Surrogate-model predictions

Formula; Space group; System; Theory; Result
wurtzite ZnO; P63mc; Sc on Zn's site next to Zr on Zn's site; ML-HSE06; binding energy ((Sc(Zn)-Zr(Zn))³⁺ formed from Sc(Zn)⁺ + Zr(Zn)²⁺, energy released on pairing) -0.84 eV
rhombohedral AlLaO3; -; defect pair of a substitutional Sn impurity at the Al site and C in an interstitial position; surrogate HSE06; binding energy ((Sn(Al)-C(i))²⁺ formed from Sn(Al)⁺ + C(i)⁺, energy released on pairing) -0.1 eV
ordered Hf0.5Zr0.5O2; #7; defect pair of a substitutional Si impurity at the Zr site and N in an interstitial position, compositionally ordered alloy; surrogate HSE06; binding energy ((Si(Zr)-N(i))⁺ formed from Si(Zr)⁰ + N(i)⁺, energy released on pairing) 1.33 eV
monoclinic Ga2O3; -; defect pair of a substitutional Al impurity at the Ga site and Be in an interstitial position; ML-HSE06; binding energy (neutral defects, energy released on pairing) 0.02 eV
C; Fd-3m; Br on C's site next to a vacancy of C; ML-HSE06; binding energy (neutral defects, energy released on pairing) 10.14 eV
α-Al2O3; #167; defect pair of a substitutional Be impurity at the Al site and a substitutional Sc impurity at the Al site; ML-predicted HSE06; binding energy ((Be(Al)-Sc(Al))⁺ formed from Be(Al)⁺ + Sc(Al)⁰, energy released on pairing) 0.41 eV
tetragonal SrTiO3; I4/mcm; Mg on Ti's site next to N on O's site; estimated HSE06; binding energy ((Mg(Ti)-N(O))²⁺ formed from Mg(Ti)²⁻ + N(O)⁴⁺, energy released on pairing) 0.79 eV
4H-SiC; #186; defect pair of a substitutional Al impurity at the C site and a substitutional B impurity at the Si site; ML-HSE06; binding energy ((Al(C)-B(Si))²⁻ formed from Al(C)⁻ + B(Si)⁻, energy released on pairing) 0.12 eV